Estimates, from a fitted model

For each compound: ML-estimated thermal conductivity [W/(m K)]; ML-estimated atomic volume [Å³ per atom]; ML-estimated formation enthalpy [eV/atom]
Sr(MnSb3)4 2.27 25.2 -0.25
TaNiSb 8.0 17.64 -0.30
Fm-3m Ge0.9824Te0.99Se0.01 2.88 26.9 -0.19
TaVSe5 1.50 22.2 -0.69
C2/c CsIn(SiO3)2 3.17 14.38 -2.7
Ho3Al5O12 9.3 10.75 -3.7
Ba4GdAl3O10 1.51 15.98 -3.4
Zn0.7Mg0.3Se 4.23 23.6 -1.1
Nd3VBi5 6.8 27.9 -0.79
BaCuMg2Zn2Ca 23.3 24.9 -0.19
Sr3As2 1.51 32.3 -1.2
K9Al9Ga2Sb8P6 1.96 28.4 -0.58
Na3VSe4 0.84 25.2 -1.0
Cs6Ga9Sb2Te9P3 0.80 33.8 -0.72
Tl4Ge5O12 2.26 16.65 -1.6
P-3m1 CrAl2 12.6 14.33 -0.16
YMo2HO8 2.94 12.44 -2.4
RbSr2Br5 0.72 36.1 -2.4
ZnPO2 3.88 14.19 -1.8
CSe 6.1 25.8 0.64
Mg2BiBr7 0.58 30.7 -1.3
YBiF6 1.10 13.26 -3.3
LaSbSe2S 0.87 26.6 -1.3
YAgSe2 1.00 24.8 -1.4